Machine-learning estimates for real and hypothetical materials (not simulated directly)

ML-r2SCAN+rVV10 run on β′-NbRu(111) grown on cubic SrTiO₃(110) (remark: this method failed a lab check) finished: W_sep = 2.35 J/m²
ML-r2SCAN+rVV10 run on monoclinic Ni₃Sn₄(100) grown on orthorhombic RuGa₂(001) (remark: this method failed a lab check) finished: W_sep = 2.88 J/m²
ML-r2SCAN+rVV10 run on cubic LiCl(100) grown on hexagonal PrBr₃(112̄0) (remark: this method failed a lab check) finished: W_sep = 0.12 J/m²
ML-r2SCAN+rVV10 run on orthorhombic GdAlO₃(110) grown on monoclinic HfTe₃(001) (remark: this method failed a lab check) finished: W_sep = 0.39 J/m²
ML-r2SCAN+rVV10 run on tetragonal BaZrN₂(001) grown on tetragonal CuGaS₂(101), lattice match 2 (remark: this method failed a lab check) finished: W_sep = 0.70 J/m²
ML-r2SCAN+rVV10 run on Ibam Ba2ZnAs2(110) on P-3m1 BaMg2P2(0001) (remark: this method failed a lab check) finished: W_sep = 0.74 J/m²
ML-r2SCAN+rVV10 run on rhombohedral YI₃(0001) grown on tetragonal NbP(001) (remark: this method failed a lab check) finished: W_sep = 1.24 J/m²
ML-r2SCAN+rVV10 run on trigonal HfS₂(0001) grown on CaCu5-type YCo₅(0001) (remark: this method failed a lab check) finished: W_sep = 1.77 J/m²
ML-r2SCAN+rVV10 run on trigonal NiTe₂(0001) grown on monoclinic Gd₃BiO₃(201̄) (remark: this method failed a lab check) finished: W_sep = 0.96 J/m²
ML-r2SCAN+rVV10 run on cubic LaSn₃(100) grown on hexagonal YB₂(101̄1) (remark: this method failed a lab check) finished: W_sep = 1.92 J/m²
ML-r2SCAN+rVV10 run on rhombohedral CdCl₂(0001) grown on monoclinic Ga₂O₃(100) (remark: this method failed a lab check) finished: W_sep = 0.26 J/m²
ML-r2SCAN+rVV10 run on bcc Mo(100) grown on monoclinic Lu₂WO₆(001) (remark: this method failed a lab check) finished: W_sep = 2.62 J/m²